Neither calculated nor measured, every value below is a machine-learned model's estimate of what the named method would find. Some random noise has been added.

Question: For Cl at an interstitial site in the interfacial region of La0.9Ga0.1O1.5/SiGe(100) (remark: an idealized interface; a learned potential made the glass), what is the interfacial dopant segregation energy in ML-r²SCAN? Answer: about -3.79 eV.
Within the ML-r²SCAN approximation, the segregation energy per atom (most stable interface position minus a position inside the semiconductor) for interstitial F at the interface that Si(111) forms with Yb (fcc) (remark: an idealized interface) takes the value about -2.42 eV.
The predicted interfacial dopant segregation energy for GdSi2 on Si(110) with the Mo_i defect at the interface (remark: an idealized interface), using ML-r²SCAN, is about -3.03 eV.
The predicted energy of segregation (dopant at the optimal interface site minus dopant in the semiconductor) for a single Ti interstitial at the junction of Hf5Ge3 and Si(100) (remark: an idealized interface), using ML-r²SCAN, is about -2.11 eV.
For interstitial Pd at the Si(100) face beneath a layer of ScZn (relaxed from COD 1527719) (remark: an idealized interface), the interfacial segregation energy (energy at the preferred interface site, taking the semiconductor interior as zero) expected from ML-r²SCAN is -2.3 eV.
For one Te atom in place of a host Si atom at the interface between YGe and Si(111) (remark: an idealized interface), the interfacial dopant segregation energy at the ML-r²SCAN level of theory is -1.3 eV.
The ML-r²SCAN result for the interface segregation energy (lowest-energy interface site minus semiconductor bulk site) of a single Cu interstitial at the Sc0.6La0.4O1.5/Si(100) interface (remark: an idealized interface; a learned potential made the glass) is -0.3 eV.
Question: For an interface between Nb and Si(110) containing one As atom in place of a host Si atom (remark: an idealized interface), what is the interface segregation energy (referenced to the dopant inside the semiconductor, negative if the best interface site attracts it) in ML-r²SCAN? Answer: -1.07 eV.
Turning to Ru at an interstitial site at the interface of Si(100) with an overlayer of Sn0.6Zn0.4O1.6 (remark: an idealized interface; a learned potential made the glass), the ML-r²SCAN best-site segregation energy (interface minus semiconductor interior) amounts to -0.2 eV.
Question: For an interface between Rh2Ge (Co2Si type) and Si(100) containing a substitutional Bi atom (remark: an idealized interface), what is the segregation energy (dopant energy at the best interface site minus that inside the semiconductor) in ML-r²SCAN? Answer: -1.4 eV.
If ML-r²SCAN is used for an interstitial Zn atom sitting between the C49-TiSi2 film and the SiGe(100) surface (remark: an idealized interface), the resulting best-site segregation energy is -2.3 eV.
The table lists the ML-r²SCAN energy of segregation (dopant at the optimal interface site minus dopant in the semiconductor) for In substituting for Si at an interface site in the Pt5Ga3/Si(100) stack (remark: an idealized interface) as -1.3 eV.
Property: interface segregation energy (referenced to the dopant inside the semiconductor, negative if the best interface site attracts it); system: interstitial Sc at the junction of Y5Ge3 (Mn5Si3 type) and Si(100) (remark: an idealized interface); ML-r²SCAN value: -1.7 eV.
[ML-r²SCAN] The dopant segregation energy (best interface site relative to the semiconductor interior, negative if the interface is preferred) for an interstitial O atom at the junction of La and Si(111) (remark: an idealized interface) is -2.20 eV.
Turning to B on a host lattice site sitting between the ZrNi2Si2 film and the Si(100) surface (remark: an idealized interface), the ML-r²SCAN interfacial segregation energy (energy at the preferred interface site, taking the semiconductor interior as zero) amounts to about -0.59 eV.
Modelling a substitutional Ge atom at the boundary between Si(100) and a film of La (remark: an idealized interface) with ML-r²SCAN, one finds that the interfacial segregation energy is -0.13 eV.
The minimum segregation energy (interface minus semiconductor interior, at the most favourable site) that ML-r²SCAN assigns to Mg at a site normally held by Si at the boundary between Si(100) and a film of Ta0.7Ga0.3O2.2 (remark: an idealized interface; a learned potential made the glass) is about -3.11 eV.
The ML-r²SCAN value of the interface segregation energy (referenced to the dopant inside the semiconductor, negative if the best interface site attracts it) for BeAu (relaxed from COD 1510595) on Si(111) with one Ge atom in place of a host Si atom at the interface (remark: an idealized interface) is -0.2 eV.
